Rough figures, taken from calculations and perturbed at random

According to approximate DFT-HSE06, Ca_{Hf}–Sr_{Hf} in monoclinic HfO2 (space group #14) (remark: the host may rearrange around Ca_Hf–Sr_Hf(0); the host may rearrange around Ca_Hf(0); the host may rearrange around Sr_Hf(0)) has a binding energy (Ca_{Hf}^{0} + Sr_{Hf}^{0} ⇌ (Ca_{Hf}–Sr_{Hf})^{0}, positive = bound) of 0.66 eV.